Estimated by a model fitted to DFT

* theta-Al2O3, W atom occupying an Al lattice site adjacent to a Be atom occupying an Al lattice site: surrogate hybrid DFT (HSE06) Eb for (Be_Al-W_Al)²⁻ formed from Be_Al⁻ + W_Al⁻ (positive means attraction) -0.32 eV
* HfZrO4 [Pc, no. 7], Sc atom occupying a Zr lattice site adjacent to a Ga atom occupying an O lattice site, alloy in an ordered configuration: ML-predicted hybrid DFT (HSE06) Eb for (Ga_O-Sc_Zr)⁴⁺ formed from Ga_O⁵⁺ + Sc_Zr⁻ (positive means attraction) 1.5 eV
* rutile SnO2 [P42/mnm, no. 136], Ta atom occupying a Sn lattice site adjacent to a C atom occupying an O lattice site: surrogate hybrid DFT (HSE06) (remark: shallow levels aren't counted) transition level ε(0/3+) measured from the VBM 2.14 eV
* monoclinic HfO2 [P21/c, no. 14], W atom occupying a Hf lattice site adjacent to a Cd atom occupying a Hf lattice site: surrogate hybrid DFT (HSE06) Eb for (Cd_Hf-W_Hf)⁻ formed from Cd_Hf²⁻ + W_Hf⁺ (positive means attraction) 0.68 eV
* InP [F-43m], Re migration by the interstitial mechanism, zinc-blende, charge +2: ML-estimated hybrid DFT (HSE06) migration barrier 1.25 eV
* zinc blende GaAs [F-43m, no. 216], Ta atom occupying a Ga lattice site adjacent to a Ge atom occupying a Ga lattice site: ML-estimated hybrid DFT (HSE06) (remark: shallow levels aren't counted) transition level ε(2+/3+) measured from the VBM 0.32 eV
* diamond cubic Si, Si self-interstitial adjacent to interstitial Li: estimated hybrid DFT (HSE06) Eb for (Li_i-Si_i)⁰ formed from Li_i⁺ + Si_i⁻ (positive means attraction) 1.16 eV
* wurtzite GaN [P63mc, no. 186], vacancy on the Ga sublattice adjacent to a Ta atom occupying a Ga lattice site: estimated hybrid DFT (HSE06) Eb for neutral pair from neutral constituents (positive means attraction) 4.97 eV
* molybdenite (MoS2) [P63/mmc, no. 194], N atom occupying a S lattice site adjacent to a B atom occupying a Mo lattice site: surrogate hybrid DFT (HSE06) Eb for (B_Mo-N_S)⁰ formed from B_Mo⁰ + N_S⁰ (positive means attraction) 0.38 eV
* 4H-SiC [P63mc, no. 186], interstitial Be adjacent to a Mg atom occupying a Si lattice site: surrogate hybrid DFT (HSE06) (remark: shallow levels aren't counted) transition level ε(0/+) measured from the VBM 0.22 eV
* alpha-quartz SiO2 [P3221], As on O's site next to interstitial Cu: ML-predicted hybrid DFT (HSE06) Eb for (As_O-Cu_i)²⁻ formed from As_O⁻ + Cu_i⁻ (positive means attraction) 0.34 eV
* Si2N2O [Cmc21, no. 36], interstitial Co adjacent to a vacancy on the N sublattice: ML-estimated hybrid DFT (HSE06) (remark: shallow levels aren't counted) transition level ε(2−/−) measured down from the CBM 0.62 eV
* wurtzite ZnO [P63mc, no. 186], Zn self-interstitial adjacent to an As atom occupying an O lattice site: ML-estimated hybrid DFT (HSE06) Eb for (As_O-Zn_i)³⁺ formed from As_O⁺ + Zn_i²⁺ (positive means attraction) -0.23 eV
* beta-Si3N4 [P63/m], Ga on N's site next to S on N's site: surrogate hybrid DFT (HSE06) Eb for (Ga_N-S_N)²⁺ formed from Ga_N⁺ + S_N⁺ (positive means attraction) -0.03 eV
* zinc blende CdTe, Br diffusing interstitially, q=+1: ML-predicted DFT (r2SCAN) migration barrier 0.58 eV
* monoclinic ZrO2 [P21/c, no. 14], interstitial H adjacent to a K atom occupying a Zr lattice site: ML-estimated hybrid DFT (HSE06) Eb for neutral pair from neutral constituents (positive means attraction) 4.69 eV
* cubic diamond (C), substitutional Zr impurity adjacent to a substitutional Zn impurity: ML-hybrid DFT (HSE06) (remark: shallow levels aren't counted) transition level ε(0/+) measured from the VBM 0.8 eV
* β-Ga2O3 [C2/m], Cl on O's site next to Nb on Ga's site: ML-hybrid DFT (HSE06) Eb for (Cl_O-Nb_Ga)²⁺ formed from Cl_O⁺ + Nb_Ga⁺ (positive means attraction) -0.61 eV
* cubic GaSb, Nb atom occupying a Ga lattice site adjacent to a Be atom occupying a Ga lattice site: ML-predicted hybrid DFT (HSE06) Eb for (Be_Ga-Nb_Ga)⁻ formed from Be_Ga⁻ + Nb_Ga⁰ (positive means attraction) 0.02 eV